Output of a DFT surrogate for possibly hypothetical materials (not calculations):

With ML-r2SCAN meta-GGA, we obtain for triclinic BaCd2N4W (space group #2) a reflectivity below the band gap of 0.181. Calculations on tetragonal HfO4Pb (space group #109) with ML-r2SCAN meta-GGA yield a reflectivity below the band gap of 0.155. Calculations on hexagonal Ba3NiS9Sb2 (space group #194) with ML-HSE06 hybrid DFT yield a reflectivity below the band gap of 0.192. Calculations on CoCl3 (space group P-1) with ML-HSE06 hybrid DFT yield a reflectivity below the band gap of 0.123.